Approximate values: calculated results with some random noise added.

The predicted ΦBp for a Pd₂Si/CdSe(101̄0) stack (remark: this method failed a lab check: a barrier's change between two contacts on one III–V crystal; this method failed a lab check: a barrier's change between two nitrides or other such compounds on Si or Ge), using approximate r2SCAN with HSE06 band edges, is about 1.03 eV.
Approximate r²SCAN predicts the ΔE_seg (bulk Si → interface) for Mg in place of Ge or Si at the interface of Si0.75Ge0.25 on Si(001) (1.69×10¹⁴ per cm²) (remark: the alloy is an ordered stand-in) to be -0.26 eV.
At the approximate HSE06 level, the acceptor level (0/−) above Ev for Hf replacing Si adjacent to Hf replacing Si in β-silicon nitride (P6₃/m) is about 4.27 eV.
Density functional theory with approximate HSE06 (Ansatz, unrelaxed) puts the electron barrier height shift for a substitutional phosphorus dopant at the a-Ti₀.₅₀(Si,Ge)0.50-on-Si₀.₅Ge₀.₅ contact (wide sample 3, atomic layer 4, Si site 2, neighbouring atoms: 1 Ge and 3 Si) at about -0.36 eV.
